Machine-learning estimates for possibly hypothetical materials (not first-principles results).

According to ML-r2SCAN+rVV10 with HSE06 band edges, O on Te's site in RhGeTe3 in R-3 (remark: further charges may be stable) has a (0/-) charge transition level above the VBM of 0.42 eV.
According to ML-r²SCAN, Co₂Ir₃Pr in Pmma has a bulk modulus of 197 GPa.
According to ML-r2SCAN+rVV10, the (211) facet of MgTm in Pm3̄m has an E_surf of 1.31 J/m^2.
According to ML-HSE06+SOC, GaSb/In0.0625Al0.9375As on Zn0.0625Cd0.9375Se(110) (remark: this method failed a lab check) has a valence band step from In₀.₀₆₂₅Al₀.₉₃₇₅As to GaSb of 0.96 eV.